To the reader: each result here is what a machine-learned model estimates the named functional would give, not a calculation or measurement. Some random noise has been added.

The complex binding energy (neutral pair from neutral constituents, energy cost of separating the pair) that ML-estimated HSE06 assigns to Au on B's site next to F on As's site in cubic BAs (F-43m) is about 3.2 eV.
Going by ML-estimated HSE06, the binding energy (positive if they attract) (between neutral defects) for the copper vacancy complexed with substitutional tin on the copper site in cuprite (Cu2O) should be about 2.16 eV.
The table lists the ML-estimated HSE06 binding energy E_b (energy released on pairing) for neutral pair from neutral constituents for the complex formed by a substitutional Re dopant and the Cl interstitial in diamond (C) as 2.9 eV.
Question: For a barium atom occupying an aluminum lattice site complexed with an aluminum vacancy defect in zinc-blende AlAs (F4̄3m), what is the binding energy of the complex (neutral defects, isolated defects minus complex) in ML-estimated HSE06? Answer: 1.7 eV.
ML-estimated HSE06 pair binding energy (energy of the isolated neutral defects minus that of the neutral pair) for a defect pair in 1L MoSe2 with hydrogen occupying one Se site next to an adsorbed platinum atom: about 2.51 eV.
Note that the ML-estimated HSE06 association energy (neutral pair from neutral constituents, positive = bound) for a Be–As defect pair (Be_B–As_N) in zinc blende boron nitride is 1.2 eV.
Property: binding energy (positive if they attract) (between neutral defects); system: the Ag(Ge)–Li(i) complex in rutile germanium dioxide (P42/mnm); ML-estimated HSE06 value: 3.2 eV.
Within ML-estimated HSE06, the pair binding strength (energy by which the neutral pair lies below its separate neutral constituents) for a single sodium atom replacing W in the first coordination shell of the Be_W substitutional defect in 1L WSe2 comes to 1.4 eV.
